None of the values below was calculated or measured; each is a machine-learned estimate of what the named method would yield. Some random noise has been added.

For reference, the estimated r2SCAN+rVV10 work of separation (relaxed separated slabs minus the joined interface, per unit area, with the impurity on its preferred side) for calcium hexaboride-type YB6(111) coated with Cu(111), with F at a coverage of 0.44 ML at the boundary (remark: this method has passed no lab check, and failed one on pairs that react) is about 0.76 J/m².
When substitutional Se as a nearest neighbour of a single Ta interstitial in Si (Fd-3m) is treated with estimated HSE06, the defect binding energy (pair and separate parts all uncharged, positive means bound) is about 0.8 eV.
In the case of Hf at an interstitial site sitting between the HfGe2 film and the Si(001) surface (remark: an idealized interface), the segregation energy (dopant energy at the best interface site minus that inside the semiconductor) from estimated r2SCAN is -2.6 eV.
The estimated HSE06 data give the defect-pair binding energy (all species neutral, positive for attraction) for the 1NN complex of a single Sb atom replacing Si with the Mo interstitial in Si as 0.6 eV.
Question: For the Rh(111)-on-Sr-ended orthorhombic perovskite-type SrHfO3(101) interface carrying H at 0.38 monolayer coverage (remark: not checked against measurements), what is the relaxed adhesion energy (work per area to split the interface, minimized over which surface keeps the impurity) in estimated r2SCAN? Answer: about 0.83 J/m².
With exchange and correlation described by estimated r2SCAN, the relaxed separation energy per unit area for Ru(0001) on BaSO4(100) (baryte structure) with 0.54 ML of S between them (remark: not checked against measurements) is 0.2 J/m².
Within estimated HSE06, the binding energy (cost of moving the two defects far apart, all species neutral) for a single C atom replacing O adjacent to the Sc interstitial in ZrSiO4 comes to 5.2 eV.
According to estimated r2SCAN+rVV10, the work of adhesion (energy per area to part the interface into relaxed surfaces, leaving the impurity where the energy is lower) for RuAl(110) on β-gallia-type Al2O3(100) with C at a coverage of 0.50 ML trapped beneath the film (remark: this method failed a lab check: a work of adhesion's change between two substrates) equals about 0.3 J/m².
Note that the estimated r2SCAN relaxed separation work (lower of the values for leaving the impurity on the film or on the substrate) for the Ru(0001)/LiF(001) (rock salt structure) boundary decorated with 9.2 atoms of B per square nanometre (remark: not checked against measurements) is 0.4 J/m2.
System: an interface holding C at an areal density of 3.5 nm^-2 between Ir(001) and rock salt-type VN(110) (remark: not checked against measurements); functional: estimated r2SCAN; work of separation: about 2.7 J/m2.
Using estimated HSE06, we find that the trapping energy (energy released when the neutral cluster binds one more neutral interstitial) for the defect in silicon made by adding interstitial O to a complex of one vacancy and one Ge on adjoining lattice sites is 2.5 eV.
In estimated r2SCAN, the segregation energy (dopant energy at the best interface site minus that inside the semiconductor) associated with Bi occupying one Si site at the plane of contact between Ni3Sb (relaxed from COD 1537947) and Si(111) (remark: an idealized interface) is -1.2 eV.
